Estimates from a network trained on simulations (not first-principles results):

ML-DD-RSH-CAM run on Ag₄HgF₄Te (R3m), fluorine vacancy defect (remark: further charges may be stable) finished: (0/+1) donor level above the valence band = 1.09 eV
ML-DD-RSH-CAM run on HfNBr (R-3m), bromine vacancy defect (remark: further charges may be stable) finished: (0/+1) donor level above the valence band = 3.10 eV
ML-HSE run on Hf₂Ba₃O₇ (I4/mmm), hafnium interstitial (remark: further charges may be stable) finished: (0/+1) donor level above the valence band = 4.71 eV
ML-DD-RSH-CAM run on TiAg₂F₆ (P-62m), fluorine-site sulfur (remark: further charges may be stable) finished: (0/+1) donor level above the valence band = 2.51 eV
ML-r2SCAN with HSE06 band edges run on AlIn₃P₄ (P-43m), antisite phosphorus on the indium sublattice (remark: further charges may be stable) finished: (0/+1) donor level above the valence band = 1.29 eV
ML-r2SCAN with HSE06 band edges run on Zn₂BaO₃ (Immm), oxygen-site chlorine (remark: further charges may be stable) finished: (0/+1) donor level above the valence band = 3.17 eV
ML-HSE run on Ce₂Cs₂Te₅ (Cmce), antisite cesium on the tellurium sublattice (remark: further charges may be stable) finished: (0/+1) donor level above the valence band = 0.61 eV
ML-HSE run on GaLuO₃ (Pnma), antisite lutetium on the gallium sublattice (remark: further charges may be stable) finished: (0/+1) donor level above the valence band = 0.56 eV
ML-r2SCAN+rVV10 with HSE06 band edges run on La₃As₄ (Fdd2), arsenic vacancy defect (remark: further charges may be stable) finished: (0/+1) donor level above the valence band = 0.67 eV
ML-r2SCAN with HSE06 band edges run on Sr2InNbO6 (P21/c), W on Nb's site (remark: further charges may be stable) finished: (0/+1) donor level above the valence band = 4.10 eV
ML-r2SCAN with HSE06 band edges run on Sc₆Al₄O₁₅ (R3), scandium interstitial (remark: further charges may be stable) finished: (0/+1) donor level above the valence band = 5.51 eV
ML-r2SCAN with HSE06 band edges run on BeSi₄C₄ (P-3), silicon interstitial (remark: further charges may be stable) finished: (0/+1) donor level above the valence band = 1.59 eV